Output of a DFT surrogate for possibly hypothetical materials.

1. junction between PbSnO3 and BaZrO3, strained to Ba0.5Sr0.5HfO3 (001): an ML model of a dielectric-dependent hybrid + spin-orbit coupling (remark: this method failed a lab check) VBM of PbSnO3 relative to BaZrO3 0.73 eV
2. junction between PbSnO3 and BaSn0.25Zr0.75O3, strained to LaInO3 (001): an ML model of a dielectric-dependent hybrid + spin-orbit coupling (remark: this method failed a lab check) VBM of PbSnO3 relative to BaZr0.75Sn0.25O3 0.82 eV
3. junction between β-Ga0.5Al1.5O3 and β-Ga2O3, strained to β-Ga2O3 (010): an ML model of a dielectric-dependent hybrid + spin-orbit coupling (remark: this method failed a lab check) VBM of β-Al1.5Ga0.5O3 relative to β-Ga2O3 -0.12 eV
4. junction between NaSb0.75Ta0.25O3 and Y0.5Bi0.5Al0.25Sc0.75O3, strained to LaAl0.25Sc0.75O3 (001): an ML model of a dielectric-dependent hybrid + spin-orbit coupling (remark: this method failed a lab check) VBM of NaTa0.25Sb0.75O3 relative to Y0.5Bi0.5Al0.25Sc0.75O3 -1.46 eV
5. junction between LaLu0.75Al0.25O3 and SrSnO3, strained to AgNbO3 (001): an ML model of a dielectric-dependent hybrid + spin-orbit coupling (remark: this method failed a lab check) VBM of LaAl0.25Lu0.75O3 relative to SrSnO3 1.32 eV
6. junction between β-Al0.25In0.5Ga1.25O3 and β-Al1.25In0.5Ga0.25O3, strained to β-Al1.5Ga0.5O3 (−201): an ML model of a dielectric-dependent hybrid + spin-orbit coupling (remark: this method failed a lab check) VBM of β-Al0.25In0.5Ga1.25O3 relative to β-Al1.25In0.5Ga0.25O3 0.28 eV
7. junction between Pb0.5Sr0.5ZrO3 and CaTiO3, strained to Ba0.5Pb0.5Hf0.25Sn0.75O3 (001): an ML model of a dielectric-dependent hybrid + spin-orbit coupling (remark: this method failed a lab check) VBM of Sr0.5Pb0.5ZrO3 relative to CaTiO3 0.58 eV
8. CaZr0.75Hf0.25O3/SrHf0.25Sn0.75O3 on KTa0.5Nb0.5O3(001): an ML model of a dielectric-dependent hybrid + spin-orbit coupling (remark: this method failed a lab check) VBM of CaZr0.75Hf0.25O3 relative to SrHf0.25Sn0.75O3 0.27 eV
9. junction between β-In0.5Y1.5Te3 and β-Al1.5In0.25Ga0.25O3, strained to β-Al0.75Ga1.25O3 (010): an ML model of a dielectric-dependent hybrid + spin-orbit coupling (remark: this method failed a lab check) VBM of β-Y1.5In0.5Te3 relative to β-Al1.5In0.25Ga0.25O3 0.80 eV
10. β-Al0.25In0.5Ga1.25O3/β-Al0.75In0.25GaO3 on β-Al0.75Ga1.25O3(−201): an ML model of a dielectric-dependent hybrid + spin-orbit coupling (remark: this method failed a lab check) VBM of β-Al0.25In0.5Ga1.25O3 relative to β-Al0.75In0.25GaO3 0.35 eV
11. junction between KTaO3 and Ba0.5Pb0.5Hf0.25Ti0.75O3, strained to LaGaO3 (001): an ML model of a dielectric-dependent hybrid + spin-orbit coupling (remark: this method failed a lab check) VBM of KTaO3 relative to Ba0.5Pb0.5Hf0.25Ti0.75O3 -1.11 eV
12. junction between NaNbO3 and La0.5Y0.5Al0.75Ga0.25O3, strained to LSAT (001): an ML model of a dielectric-dependent hybrid + spin-orbit coupling (remark: this method failed a lab check) VBM of NaNbO3 relative to La0.5Y0.5Al0.75Ga0.25O3 0.11 eV
13. β-Al0.75Ga1.25O3/β-Al1.25In0.25Ga0.5O3 on β-Al0.25Ga1.75O3(001): an ML model of a dielectric-dependent hybrid + spin-orbit coupling (remark: this method failed a lab check) VBM of β-Al0.75Ga1.25O3 relative to β-Al1.25In0.25Ga0.5O3 0.15 eV
14. Ba0.5Ca0.5SnO3/La0.5Bi0.5ScO3 on Ba0.5Sr0.5Hf0.25Sn0.75O3(001): an ML model of a dielectric-dependent hybrid + spin-orbit coupling (remark: this method failed a lab check) VBM of Ba0.5Ca0.5SnO3 relative to La0.5Bi0.5ScO3 -1.50 eV
15. junction between β-Al1.25In0.25Ga0.5O3 and β-Al0.75In0.5Ga0.75O3, strained to β-AlGaO3 (010): an ML model of a dielectric-dependent hybrid + spin-orbit coupling (remark: this method failed a lab check) VBM of β-Al1.25In0.25Ga0.5O3 relative to β-Al0.75In0.5Ga0.75O3 -0.24 eV
16. BaHf0.25Sn0.75O3/La0.5Bi0.5YO3 on PrScO3(001): an ML model of a dielectric-dependent hybrid + spin-orbit coupling (remark: this method failed a lab check) VBM of BaHf0.25Sn0.75O3 relative to La0.5Bi0.5YO3 -1.76 eV
17. junction between LaLu0.25Al0.75O3 and NaSbO3, strained to CaSnO3 (001): an ML model of a dielectric-dependent hybrid + spin-orbit coupling (remark: this method failed a lab check) VBM of LaAl0.75Lu0.25O3 relative to NaSbO3 0.92 eV
18. junction between BaTiO3 and Pb0.5Ba0.5TiO3, strained to SrTiO3 (001): an ML model of a dielectric-dependent hybrid + spin-orbit coupling (remark: this method failed a lab check) VBM of BaTiO3 relative to Ba0.5Pb0.5TiO3 -0.71 eV
19. junction between PbSnO3 and SrSn0.25Zr0.75O3, strained to SrTiO3 (001): an ML model of a dielectric-dependent hybrid + spin-orbit coupling (remark: this method failed a lab check) VBM of PbSnO3 relative to SrZr0.75Sn0.25O3 1.08 eV
20. junction between CaSnO3 and Pb0.5Sr0.5TiO3, strained to SrTiO3 (001): an ML model of a dielectric-dependent hybrid + spin-orbit coupling (remark: this method failed a lab check) VBM of CaSnO3 relative to Sr0.5Pb0.5TiO3 -1.93 eV
21. β-AlGaO3/β-Al0.75Ga1.25O3 on β-Al0.25In0.25Ga1.5O3(010): an ML model of a dielectric-dependent hybrid + spin-orbit coupling (remark: this method failed a lab check) VBM of β-AlGaO3 relative to β-Al0.75Ga1.25O3 -0.03 eV
22. junction between PbSnO3 and KTaO3, strained to NdGaO3 (001): an ML model of a dielectric-dependent hybrid + spin-orbit coupling (remark: this method failed a lab check) VBM of PbSnO3 relative to KTaO3 0.81 eV
23. junction between SrHfO3 and BaTiO3, strained to SrSnO3 (001): an ML model of a dielectric-dependent hybrid + spin-orbit coupling (remark: this method failed a lab check) VBM of SrHfO3 relative to BaTiO3 -0.84 eV
24. junction between Bi0.5La0.5ScO3 and SrZrO3, strained to PbZrO3 (001): an ML model of a dielectric-dependent hybrid + spin-orbit coupling (remark: this method failed a lab check) VBM of La0.5Bi0.5ScO3 relative to SrZrO3 1.03 eV